Machine-learning estimates, not calculations

ML-HSE06 hybrid DFT gives the arsenic-fluorine pair (AsC–FC) in 4H-SiC (P63mc) a binding energy (positive if they attract) (As_C(+1) + F_C(+3) → As_C–F_C(+4)) of -1.06 eV. ML-HSE06 hybrid DFT predicts that the antimony-scandium pair (SbGa–ScGa) in InGaZnO4 (P2/m) (an ordered alloy) has a binding energy (positive if they attract) (between neutral defects) of 0.07 eV.